Estimated by a model fitted to DFT

{"compound": "bixbyite In2O3", "system": "Mg on In's site next to interstitial Cu", "method": "ML-estimated HSE06", "binding energy (attraction positive) for Mg_In(-1) + Cu_i(+1) → Mg_In–Cu_i(0) [eV]": 0.83}
{"compound": "silicon", "system": "Mn_i interstitial beside a C interstitial", "method": "ML-HSE06", "pair binding energy for a Fermi level at the valence band's top [eV]": 1.4}